Neural-network predictions for real and hypothetical materials.

crystal & symmetry & case & functional & energy cost of swapping two nearby atoms [eV] \\
\hline
Ba2SrHfZr2N6 & P4/nmm & Sr and Hf on each other's sites, charge: 0 & ML-r²SCAN & 2.33 \\